Values estimated by a neural network for known or invented materials (not calculations)

ML-DFT (r2SCAN) run on ZrZnSe3 [P-3m1] finished: me* = 0.6 mₑ
ML-DFT (r2SCAN) run on Ba(H2PO4)2 [Pccn] finished: me* = 0.5 mₑ
ML-DFT (r2SCAN) run on Na3SrRh3S8 [Pnnm] finished: me* = 0.9 mₑ
ML-r²SCAN+rVV10 run on C24H20Pt3N10O10 [P-1] finished: me* = 6 mₑ
ML-r²SCAN+rVV10 run on H22C15S5N2O10 [P21/m] finished: me* = 9 mₑ
ML-r²SCAN+rVV10 run on C5Rb7N5O6 [P-1] finished: me* = 0.9 mₑ
ML-r²SCAN+U run on BaOF [Ama2] finished: me* = 0.9 mₑ
ML-DFT (r2SCAN) run on Ga3Na2K4As4P [P-1] finished: me* = 0.22 mₑ
ML-DFT (r2SCAN) run on GaBeBO4 [P-1] finished: me* = 0.5 mₑ
ML-DFT (r2SCAN) run on Cd2Sr2As3 [C2/m] finished: me* = 0.21 mₑ
ML-DFT (r2SCAN) run on SnYNaO4 [Pnma] finished: me* = 0.4 mₑ
ML-DFT (r2SCAN) run on GdO2H2I [P21/m] finished: me* = 6 mₑ
ML-DFT (r2SCAN) run on Mg2HF3 [Amm2] finished: me* = 0.7 mₑ
ML-DFT (r2SCAN) run on ZrSr3Si2O9 [P21/c] finished: me* = 2.5 mₑ
ML-r²SCAN+rVV10 run on Al2In4S9 [P63cm] finished: me* = 0.4 mₑ
ML-DFT (r2SCAN) run on YSrBaSbO6 [Pnma] finished: me* = 0.5 mₑ